These calculated values have been blurred a little, so none is exact

crystal & space group & case & theory & remark & result \\
\hline
InP & - & P-vacancy-assisted migration of P-site Se, 2+ charge state & approximate DFT-r2SCAN & The guest and the vacancy have formal charges of one sign, so they may repel, and be kept together only by the definition & migration barrier in all three dimensions 2.24 eV \\
W & - & W-vacancy-assisted migration of W-site Co & approximate DFT-r2SCAN & - & migration barrier in all three dimensions 1.59 eV \\
WSe$_{2}$ & P6$_{3}$/mmc, #194 & Ni interstitial migration, bulk 2H, neutral charge state & approximate DFT-r2SCAN & - & 2D migration barrier in the (0 0 1) plane 1.21 eV \\
LiTaO3 & R3c & Cl migration by the vacancy mechanism, rhombohedral, on O's site, paired with a vacancy of O, charge +3 & approximate DFT-r2SCAN & The guest and the vacancy have formal charges of one sign, so they may repel, and be kept together only by the definition & 2D migration barrier in the (0 0 1) plane 1.47 eV \\
HfSiO4 & I41/amd & Ag migration by the interstitial mechanism, zircon-type, charge 0, unpaired electrons: 1 & approximate DFT-r2SCAN & - & migration barrier along [0 0 1] 0.4 eV \\
GeO2 & P42/mnm & Hf migration by the interstitial mechanism, rutile, charge +4 & approximate DFT-HSE06 & In r2SCAN a form with the displaced host atom further from the guest, or the host further rearranged, lies up to 0.7 eV below the lowest compact form & migration barrier along [0 0 1] 2.24 eV \\
WS$_{2}$ & P6$_{3}$/mmc, #194 & Ge interstitial migration, bulk 2H, 2+ charge state & approximate DFT-r2SCAN & r2SCAN's barrier changed by -0.18 eV from the smaller supercell to the larger, so it may not be converged in the cell's size & 2D migration barrier in the (0 0 1) plane 0.97 eV \\
AlAs & - & Fe interstitial migration, 1+ charge state, unpaired electrons: 3 & approximate DFT-r2SCAN & - & migration barrier in all three dimensions 1.13 eV \\
Ir & - & Ir-vacancy-assisted migration of Ir-site Nb & approximate DFT-r2SCAN & - & migration barrier in all three dimensions 2.69 eV \\
Pt & Fm-3m & Mg migration by the vacancy mechanism, fcc, on Pt's site, paired with a vacancy of Pt & approximate DFT-r2SCAN & - & migration barrier in all three dimensions 0.61 eV \\
Cu$_{2}$O & Pn$\bar{3}$m, #224 & Ge interstitial migration, cuprite, neutral charge state & approximate DFT-HSE06 & The lowest form's or the saddle's largest moves, in the smaller cell and then in HSE06, add up to over 0.8 Å, so HSE06's value is less sure & migration barrier in all three dimensions 0.11 eV \\
GaAs & F-43m & Au migration by the interstitial mechanism, zinc-blende, charge +1 & approximate DFT-r2SCAN & - & migration barrier in all three dimensions 0.08 eV \\
TiO$_{2}$ & P4$_{2}$/mnm, #136 & Mg interstitial migration, rutile, 2+ charge state & approximate DFT-r2SCAN & - & migration barrier along [0 0 1] 0.69 eV \\
Ag & Fm-3m & W migration by the vacancy mechanism, fcc, on Ag's site, paired with a vacancy of Ag & approximate DFT-r2SCAN & The lowest form has the vacancy as far from the guest as the definition allows, so they may repel, and be kept together only by the definition & migration barrier in all three dimensions 1.25 eV \\
Ni & - & Ni-vacancy-assisted migration of Ni-site Zn & approximate DFT-r2SCAN & - & migration barrier in all three dimensions 1.91 eV \\
GaP & - & Cu interstitial migration, 1+ charge state & approximate DFT-r2SCAN & - & migration barrier in all three dimensions 0.39 eV \\
Ga$_{2}$O$_{3}$ & C2/m, #12 & He interstitial migration, β-phase, neutral charge state & approximate DFT-r2SCAN & - & migration barrier along [0 1 0] 0.92 eV \\
Si$_{2}$N$_{2}$O & Cmc2$_{1}$, #36 & N-vacancy-assisted migration of N-site As, orthorhombic, 1+ charge state & approximate DFT-r2SCAN & The program warned of excitonic_instability at the lowest form or on the highest hop, so an electronic state may not be the lowest; At the highest saddle the closed shell isn't the lowest electronic state & migration barrier along [0 0 1] 4.07 eV \\
GaN & - & As interstitial migration, 3+ charge state & approximate DFT-r2SCAN & - & 2D migration barrier in the (0 0 1) plane 1.08 eV \\
HfO$_{2}$ & P2$_{1}$/c, #14 & Al interstitial migration, monoclinic, 3+ charge state & approximate DFT-r2SCAN & - & 2D migration barrier in the (1 0 0) plane 2.74 eV \\
Sc$_{2}$O$_{3}$ & Ia$\bar{3}$, #206 & B interstitial migration, bixbyite, 3+ charge state & approximate DFT-r2SCAN & - & migration barrier in all three dimensions 1.7 eV \\